Approximate values: calculated results with some random noise added.

Result for a FeW/HfO2 gate stack (remark: a learned potential made the glass), approximate r²SCAN level, work of separation with slabs frozen at the interface geometry: 2.79 J m-2.
Based on approximate r²SCAN, the impurity segregation energy (interface minus bulk Al0.25Ga0.75N) for Bi in place of N at the interface of Al0.25Ga0.75N on GaN(0001) (2.85×10¹⁴ per cm²) is estimated at -0.41 eV.
Approximate HSE06 Eb (neutral pair from neutral constituents, positive if bound) for N on Si's site next to Pt on Si's site in diamond cubic Si (Fd-3m): about 1.09 eV.
The approximate r²SCAN result for the solute segregation energy at the strongest trapping site of a solid solution of bismuth in palladium at a temperature of 700 K is -0.69 eV.
The approximate r²SCAN value of the energy of the lowest-lying structure found with net charge +2 and pair distance 3.8 Å, referenced to the closest pair for F on O's site next to F on O's site in wurtzite BeO (P63mc) is about -0.22 eV.
This section concerns a Ge substitutional on Al neighboring the O self-interstitial in alpha-Al2O3, whose Eb (neutral pair from neutral constituents, positive if bound) in approximate HSE06 is about 1.60 eV.
Here the highest transition state energy for dopant hopping for the Cl–vacancy pair moving on the O sublattice in HfSiO4 (I4_1/amd, zircon-type, 3+ charge state) is given by approximate r²SCAN as 3.33 eV.
In the approximate r²SCAN description of the Sn–vacancy pair moving on the Ni sublattice in Ni (Fm-3m, fcc), the activation energy of the diffusion coefficient is 2.52 eV.
Within approximate HSE06, the (2+/1+) CTL below the CBM for a N substitutional on O neighboring a N substitutional on O in monoclinic HfO2 comes to 3.1 eV.
